Estimated by a model fitted to DFT

Formula; Method; Remark; Result
Pm-3m TmIn3(100) on P212121 BaGeO3(001); ML-r2SCAN+rVV10; this method failed a lab check: work of separation; ideal work of separation (W_sep) 1.01 J/m²
Im-3m Mo(111)/P6_3/mmc Sr(0001) stack; ML-r2SCAN+rVV10; -; ideal work of separation (W_sep) 2.35 J/m²
P-3m1 PtSe2(0001)/Pm-3m BaNbO3(111) stack; ML-r2SCAN+rVV10; -; ideal work of separation (W_sep) 1.83 J/m²
Pm-3m NbO(100) on P213 CoSi(100); ML-r2SCAN+rVV10; -; ideal work of separation (W_sep) 4.34 J/m²
Pm-3m LaPd3(100)/P4/mmm NbRu(110) stack; ML-r2SCAN+rVV10; -; ideal work of separation (W_sep) 4.31 J/m²
TiN(001) bonded to PdCoO2(01−12) (delafossite structure); ML-r2SCAN+rVV10; this method has passed no lab check, and failed one on pairs that react; separation work 1.81 J/m²
I4_1/amd Sn(101)/F-43m TiCoSb(110) stack; ML-r2SCAN+rVV10; this method failed a lab check: work of separation; ideal work of separation (W_sep) 1.79 J/m²
Pmn21 Ag3AsS4(010) on P-3m1 La2O3(0001); ML-r2SCAN+rVV10; -; ideal work of separation (W_sep) 0.66 J/m²
Pm-3m RuAl(100)/P2_1/c HfO2(11-1) stack; ML-r2SCAN+rVV10; this method failed a lab check: work of separation; ideal work of separation (W_sep) 2.19 J/m²
I4/mmm Pa(101)/P6_3/mmc Cr2AlC(0001) stack; ML-r2SCAN+rVV10; -; ideal work of separation (W_sep) 4.64 J/m²
P-6m2 MoC(10-10) on F-43m GaN(100); ML-r2SCAN+rVV10; this method failed a lab check: work of separation; ideal work of separation (W_sep) 4.26 J/m²
Fm-3m NaH(100)/F-43m InSb(100) stack; ML-r2SCAN+rVV10; -; ideal work of separation (W_sep) 0.44 J/m²
P6_3/mmc Re(0001)/P-6m2 ZrTe(10-11) stack; ML-r2SCAN+rVV10; -; ideal work of separation (W_sep) 3.09 J/m²
P6_3mc BeO(11-20)/R-3m BaGeF6(11-20) stack; ML-r2SCAN+rVV10; -; ideal work of separation (W_sep) 0.38 J/m²
I-42m Cu2CdSnTe4(001)/Fd-3m ZnRh2O4(100) stack; ML-r2SCAN+rVV10; -; ideal work of separation (W_sep) 1.5 J/m²
Pm-3m ZrIr3(111)/Fdd2 PtF4(100) stack; ML-r2SCAN+rVV10; this method failed a lab check: work of separation; ideal work of separation (W_sep) 2.52 J/m²